ML estimates (not first-principles results).

Formula & Symmetry & Method & Result \\
\hline
Hf$_4$AuBi$_2$ & R$\bar{3}$m, #166 & ML-r²SCAN+rVV10 & plasma frequency 3.00 eV \\
MnNbVCoPRu$_2$ & F$\bar{4}$3m, #216 & ML-r2SCAN & plasma frequency 2.26 eV \\
Zr$_2$AsS$_6$ & C2/m, #12 & ML-r²SCAN+rVV10 & plasma frequency 1.87 eV \\
Ca$_2$As$_3$Si & Cm, #8 & ML-r2SCAN & plasma frequency 3.08 eV \\
Y$_7$ScSi$_2$N$_6$ & Pm$\bar{3}$m, #221 & ML-r2SCAN & plasma frequency 2.86 eV \\
SrCr$_4$FePdSe$_{10}$ & Immm, #71 & ML-r²SCAN+rVV10 & plasma frequency 1.31 eV \\
Mn$_3$AgLa$_3$Ge$_2$ & P$\bar{6}$2m, #189 & ML-r2SCAN & plasma frequency 1.68 eV \\
Ta5Hg9Ge & Fmmm & ML-r2SCAN & plasma frequency 3.50 eV \\
BaPd6Ag6 & Immm & ML-r2SCAN & plasma frequency 4.13 eV \\
LaAg$_2$Bi$_2$ & Cmcm, #63 & ML-r2SCAN & plasma frequency 4.25 eV \\
Sc$_7$Ta$_2$Al$_2$Co$_9$Rh$_4$ & Amm2, #38 & ML-r2SCAN & plasma frequency 1.98 eV \\
La$_2$Rh$_4$SnSb$_3$ & P$\bar{4}$m2, #115 & ML-r2SCAN & plasma frequency 3.62 eV \\
Ti$_2$MnRu$_2$CuIn$_2$ & P$\bar{4}$m2, #115 & ML-r2SCAN & plasma frequency 2.98 eV \\
Sc$_3$Zn$_2$In$_3$Ag & P4$_2$/mcm, #132 & ML-r2SCAN & plasma frequency 3.35 eV \\
Tm$_3$In$_3$Ni$_3$IrPt$_7$ & P1, #1 & ML-r2SCAN & plasma frequency 2.61 eV \\
BaPtNbMg$_2$ & I4mm, #107 & ML-r2SCAN & plasma frequency 3.14 eV \\
Ni2PdGe4 & R-3m & ML-r2SCAN & plasma frequency 6.11 eV \\
ordered Ba$_{0.5}$Ca$_{0.5}$Ag & P4/mmm, #123 & ML-r2SCAN & plasma frequency 4.66 eV \\
HoMg$_{14}$In$_7$H$_{10}$ & Cmcm, #63 & ML-r2SCAN & ħω_p (r²SCAN) 3.06 eV \\
Ba$_5$Ga$_5$As & P$\bar{6}$m2, #187 & ML-r2SCAN & plasma frequency 1.32 eV \\
Ba3RhAs3 & P63/mmc & ML-r2SCAN & plasma frequency 1.96 eV \\
Mg$_2$Cu$_3$Zn & P6$_3$/mmc, #194 & ML-r2SCAN & plasma frequency 6.22 eV \\
Sr$_4$Cr$_4$C$_3$N & Fddd, #70 & ML-r2SCAN & plasma frequency 1.65 eV \\
Pr2Pd2Pb & P42/mmc & ML-r2SCAN & plasma frequency 3.64 eV \\
Rh$_2$HfIn & I4/mmm, #139 & ML-r2SCAN & plasma frequency 4.73 eV \\
YbHfMg2Ga4Pd4 & P-3m1 & ML-r2SCAN & plasma frequency 4.43 eV \\
NbTaPt4 & Pmmm & ML-r2SCAN & plasma frequency 5.78 eV \\
Zn2PtMo9 & P4/mmm & ML-r2SCAN & plasma frequency 3.94 eV \\
Ca$_2$IrCu$_3$Al$_4$ & P$\bar{4}$m2, #115 & ML-r2SCAN & plasma frequency 4.94 eV \\
LaPt$_2$Au & Cmcm, #63 & ML-r2SCAN & plasma frequency 3.46 eV \\
ZrTa$_9$Ti$_3$V$_3$N$_8$ & Immm, #71 & ML-r2SCAN & plasma frequency 3.80 eV \\
BaAg$_2$Al$_2$ & I4/mmm, #139 & ML-r2SCAN & plasma frequency 4.98 eV \\